* CuAu(101) on TiB(210) (FeB structure): ML-r2SCAN+rVV10 (remark: this method failed a lab check) work of separation 3.2 J m-2
* TaN-terminated TaN(0001) (ε-TaN structure) covered by Ca(001): ML-r2SCAN+rVV10 (remark: this method failed a lab check) work of separation 2.8 J m-2
* Pd-terminated PdCoO2(0001) (delafossite structure) covered by Sb(0001): ML-r2SCAN+rVV10 (remark: this method failed a lab check) work of separation 2.7 J m-2
* Sc-terminated ScB2(11−21) (aluminium diboride structure) covered by Ni(001): ML-r2SCAN+rVV10 (remark: this method failed a lab check) work of separation 3.3 J m-2
* LaScO3(010) (orthorhombic perovskite structure) covered by Al3Sc(111): ML-r2SCAN+rVV10 (remark: this method failed a lab check) work of separation 1.5 J m-2
* SiO2(001) (α-cristobalite structure) covered by NiAl(110): ML-r2SCAN+rVV10 (remark: this method failed a lab check) work of separation 1.7 J m-2
* WSi2(101) (molybdenum disilicide structure) covered by Ru(0001): ML-r2SCAN+rVV10 (remark: this method failed a lab check) work of separation 4.7 J m-2
* Sn(100) on BeAl2O4(101) (olivine structure): ML-r2SCAN+rVV10 (remark: this method failed a lab check) work of separation 0.6 J m-2
* Sr-terminated SrMoO3(001) (cubic perovskite structure) covered by Pt(001): ML-r2SCAN+rVV10 (remark: this method failed a lab check) work of separation 2.0 J m-2
* Ir(111) on PbF2(110) (fluorite structure): ML-r2SCAN+rVV10 (remark: this method failed a lab check) work of separation 0.7 J m-2
* TiC(110) (rock salt structure) covered by Pd(001): ML-r2SCAN+rVV10 (remark: this method failed a lab check) work of separation 4.5 J m-2
* TiN(001) on NbSi2(0001) (C40 structure): ML-r2SCAN+rVV10 (remark: this method failed a lab check) work of separation 2.4 J m-2
* Al-terminated AlB2(10−14) (aluminium diboride structure) covered by CuAu(101): ML-r2SCAN+rVV10 (remark: this method failed a lab check) work of separation 2.5 J m-2
* HfN(001) (rock salt structure) covered by Rh(001): ML-r2SCAN+rVV10 (remark: this method failed a lab check) work of separation 4.5 J m-2
* Ta2B(101) (CuAl2 structure) covered by Ir(001): ML-r2SCAN+rVV10 (remark: this method failed a lab check) work of separation 6.0 J m-2
* VC(001) (rock salt structure) covered by Tl(0001): ML-r2SCAN+rVV10 (remark: this method failed a lab check) work of separation 1.0 J m-2